## Cu with S in solid solution (750 K)
ML-r²SCAN results
ΔG_seg at grain boundaries: -0.95 eV

## B12H16F2N2Si (P-1)
ML-HSE06 results
estimated electronic band gap: 5.17 eV